Output of a DFT surrogate (not first-principles results):

orthorhombic Sr2Ac2O5 [Pbcm] / ML-r²SCAN+U / shear modulus 38.1 GPa
orthorhombic ScZnTi [Pma2] / ML-r2SCAN / plasma frequency 2.03 eV
glassy Fe53K16Nb11Si20 (at.%) / ML-r2SCAN (remark: a learned potential made the glass) / formation energy 0.08 eV/atom
(10-1) monoclinic NaYCl4 surface [P2/c] / ML-r2SCAN / ionization potential 7.94 eV
(001) tetragonal Sc2Mg2Zn surface [I4/mmm] / ML-r2SCAN / work function 3.26 eV
(In2O3)0.333(SiO2)0.413(HfO2)0.253 glass / ML-r²SCAN with HSE06's shift (remark: a learned potential made the glass; this method failed a lab check) / estimated Tauc gap 3.66 eV
(MgO)0.54(ZrO2)0.46 glass / ML-r²SCAN+rVV10 (remark: a learned potential made the glass) / Young's modulus 134 GPa
CaHfZr4Sc2Ir3 [R3m] / ML-r2SCAN / resistivity at 300 K 88 μΩ cm
tetragonal V11Al4 [P42/mnm] / ML-r2SCAN / mean linear thermal expansion at 300 K 8.3 ppm/K
monoclinic Sc2Mn2Ga2C [C2/m] / ML-r2SCAN / bulk modulus 96 GPa
TaNb2WS8 [Imm2], (051) surface / ML-r²SCAN+rVV10 / work function 5.83 eV
rhombohedral ISi2 [R-3m] / ML-r²SCAN+rVV10 / bulk modulus 32.9 GPa
amorphous In81Zr19 oxynitride with 60% N / ML-r²SCAN+rVV10 (remark: a learned potential made the glass) / formation energy -1.15 eV/atom
(GeO2)0.68(BaO)0.32 glass / ML-r²SCAN with HSE06's shift (remark: a learned potential made the glass; this method failed a lab check) / estimated Tauc gap 4.45 eV
HfZr23N12 [R-3m] / ML-r2SCAN / shear modulus 80 GPa
monoclinic Hf(HPO4)F2 [P2] / ML-HSE06 / estimated band gap 7.30 eV
(211) tetragonal Ag8In surface [I4/mmm] / ML-r2SCAN / work function 4.21 eV
amorphous Sn63In27Ge10 oxide / ML-r²SCAN+rVV10 (remark: a learned potential made the glass) / formation energy -1.75 eV/atom
monoclinic BaPt2Sn2 [P21/c], neutral missing Sn atom, Sn-rich growth conditions / ML-r2SCAN / formation energy 2.22 eV
film of CoSn2 (110) (I4/mcm) on PbSe (100) (Fm-3m) / ML-r²SCAN+rVV10 with HSE06 band edges (remark: this method failed a lab check) / electron barrier -0.09 eV
Sc2Pd21B6 [Fm-3m] / ML-r2SCAN / resistivity at 300 K 19.7 μΩ cm
ZnO (000-1) covered by Co2Si / ML-r2SCAN / interface energy 1.15 J/m²
triclinic Cu2ZnSiSe3S [P1] / ML-r²SCAN+rVV10 / estimated band gap 1.28 eV
monoclinic Be8In7AlS16Cl8 [P2] / ML-HSE06 / formation energy -1.08 eV per atom